# A fitted model's guesses for possibly hypothetical materials (not calculations)

With ML-hybrid DFT (HSE06), we obtain for orthorhombic perovskite erbium aluminate an optical permittivity ε_opt of 3.67.